None of the values below was calculated or measured; each is a machine-learned estimate of what the named method would yield. Some random noise has been added.

Within ML-estimated r2SCAN, the bulk-to-interface transfer energy (dopant energy at the best interface site minus that in the semiconductor) for interstitial Fe at the buried interface of YTe-covered Si(111) (remark: an idealized interface) comes to -1.3 eV.
We consider Te on the Si sublattice placed at the Ti2AlC-on-SiGe(001) interface (remark: an idealized interface), for which the ML-estimated r2SCAN best-site segregation energy is -2.4 eV.
Using ML-estimated HSE06, we find that the pair stabilization energy (energy saved by combining two neutral defects into a neutral complex) for the nearest-neighbour configuration of Se substituting for Si and one Cu atom in an interstitial position in SiGe is 0.39 eV.
Property: defect-defect binding energy; system: substitutional Mg on the B site and the N vacancy in adjacent positions in the cubic BN lattice (remark: all defects neutral); ML-estimated HSE06 value: about 5.6 eV.
Modelling Sb on the Ge sublattice where Bi meets Ge(001) (remark: an idealized interface) with ML-estimated r2SCAN, one finds that the interface segregation energy (referenced to the dopant inside the semiconductor, negative if the best interface site attracts it) is about -1.0 eV.
The ML-estimated HSE06 prediction for the neutral-pair binding energy of vanadium occupying one Ge site adjacent to the Al_Ge substitutional defect in SiGe is 1.54 eV.
For reference, the ML-estimated r2SCAN bulk-to-interface segregation energy for the Mn interstitial at the junction of Ni2B and Si(111) (remark: an idealized interface) is -2.2 eV.
What does ML-estimated HSE06 give for the pair binding strength (energy by which the neutral pair lies below its separate neutral constituents) of one Au atom in an interstitial position directly beside Hf occupying one Ge site in SiGe? 2.6 eV.
The predicted binding energy (cost of moving the two defects far apart, all species neutral) for P at a site normally held by N as a nearest neighbour of an extra Hf atom between lattice sites in Si2N2O (Cmc21), using ML-estimated HSE06, is 1.08 eV.
